ordered Y₃IrAs₀.₅P₁.₅ (C2/m) | ML-r²SCAN+rVV10 | plasma energy: 2.2 eV
Pd2InO4 (I41/a) | ML-r2SCAN | plasma energy: 2.8 eV
SrAcZn₂Si (R3̄m) | ML-r²SCAN+rVV10, from the Fermi surface | mean free-carrier plasma frequency ωpl: 2.9 eV
WRh4Ca3 (P4/mmm) | ML-r2SCAN | plasma energy: 3.3 eV